Crystal	Symmetry	Case	Theory	Remark	Result
amorphous Mg62La31P7 oxide	-	-	ML-r2SCAN+rVV10	a learned potential made the glass	formation energy -3.17 eV/atom
ErH2/Cd2SeTe(001) contact	-	-	ML-r2SCAN with HSE06 band edges	this method failed a lab check; 4f levels left out	electron barrier -0.28 eV
glassy aluminum silicon oxynitride (Al<sub>0.74</sub>Si<sub>0.26</sub>O<sub>0.902</sub>N<sub>0.486</sub>)	-	-	ML-r2SCAN with HSE06's shift	a learned potential made the glass; this method failed a lab check	predicted Tauc gap 4.93 eV
Ag<sub>2</sub>CdSiTe<sub>4</sub>	I-4	-	ML-r2SCAN+rVV10	-	mean lattice thermal conductivity with one isotope of each element at 300 K by the Boltzmann equation in r2SCAN 0.73 W/(m K)
AsCsH<sub>2</sub>	Pmmn	-	ML-r2SCAN and r2SCAN+rVV10	-	electronic permittivity 3.32
In<sub>0.25</sub>Ga<sub>0.75</sub>As<sub>0.75</sub>Sb<sub>0.25</sub>/InAlP (87.5% In) heterojunction grown on GaAs(001)	-	-	ML-HSE06 with spin–orbit coupling	this method failed a lab check	electron barrier from the first layer into the second 0.18 eV
ClH<sub>4</sub>N phase III	-	-	ML-r2SCAN+rVV10	-	hole mass 2.99 m_e
CoNbTc<sub>6</sub>	P-6m2	-	ML-r2SCAN	-	energy of formation -0.01 eV/atom
PtGa2 on InGaP2(110)	-	-	ML-r2SCAN with HSE06 band edges	this method failed a lab check	electron barrier 0.97 eV
KTaO<sub>3</sub>/LaAl<sub>0.25</sub>Lu<sub>0.75</sub>O<sub>3</sub> heterojunction grown on GdScO<sub>3</sub>(001)	-	-	an ML model of a dielectric-dependent hybrid with spin–orbit coupling	this method failed a lab check	electron barrier from the first layer into the second 3.20 eV
Au<sub>2</sub>B<sub>2</sub>S<sub>5</sub>	Cmcm	(061) facet	ML-r2SCAN	-	surface energy 0.09 J/m2
Nb<sub>13</sub>S<sub>12</sub>Se<sub>10</sub>W	R3m	(0001) facet	ML-r2SCAN+rVV10	-	work function 5.86 eV
amorphous Ti30Zr52W18	-	-	ML-r2SCAN	a learned potential made the glass	formation energy 0.19 eV/atom
Bi<sub>4</sub>Ca<sub>2</sub>Ga	I4/mmm	-	ML-r2SCAN+rVV10	-	energy of formation -0.44 eV/atom
Pt<sub>2</sub>Ru	Immm	-	ML-r2SCAN	-	bulk modulus 289 GPa
Br<sub>6</sub>Fr<sub>2</sub>LiY	Fm-3m	(100) facet, from the bulk band edges	ML-r2SCAN+rVV10	-	ionization energy 6.19 eV
TiSi<sub>2</sub>/c-BN(001) interface	-	-	ML-r2SCAN	-	interface energy 3.05 J/m²
Al2V15Fe31Co2	P-1	(10-1) surface	ML-r2SCAN	-	surface energy 2.71 J/m2
fcc Ag	-	single selenium impurity atom	ML-r2SCAN	-	heat of solution from its element 0.14 eV
NiO<sub>6</sub>Si<sub>2</sub>Zn	C2/c	-	ML-r2SCAN+U and HSE06	-	electronic permittivity 3.06
Li4Cd2Ge3O12	P2/m	-	ML-r2SCAN, quasi-harmonic to first order	-	mean linear thermal expansion at 300 K by r2SCAN 11.1 10⁻⁶/K
Cu<sub>5</sub>La<sub>4</sub>Mn<sub>6</sub>O<sub>24</sub>Sr<sub>2</sub>	Cmc2<sub>1</sub>	-	ML-r2SCAN+U	-	shear modulus 82 GPa
AgBiTe	C2/m	(001) surface	ML-r2SCAN+rVV10	-	surface energy 0.32 J/m2
Br<sub>15</sub>In<sub>15</sub>S<sub>16</sub>Te<sub>2</sub>	P1	-	ML-DD-r2SCANH with spin-orbit coupling	-	predicted band gap 2.91 eV